Surrogate-model predictions

[surrogate r2SCAN+rVV10] Co₂AlSi₂(011̄1)/LaGaO₃(100) stack (remark: this method failed a lab check: work of separation): work of separation = 1.39 J/m²